Output of a DFT surrogate for real and hypothetical materials (not calculations):

## Cr₂In₃Ga₆NiPb₃(103) surface (No. 123)
ML-r2SCAN results
work function: 4.10 eV

## Sc₄Co₃Si₄(101̄1) surface (No. 191)
ML-r2SCAN results
work function: 3.60 eV

## Y₂Rh₃Co(213̄1) surface (No. 166)
ML-r2SCAN results
work function: 3.32 eV

## V₃Co₂Sb₂(112) surface (No. 139)
ML-r2SCAN results
work function: 4.24 eV